1. TiVMo6 in No. 65: ML-DFT-r2SCAN E_coh 5.48 eV/atom
2. Y4SbTe2S in No. 10: ML-r²SCAN+rVV10 interband imaginary permittivity ε″ at 1.5 eV 7.8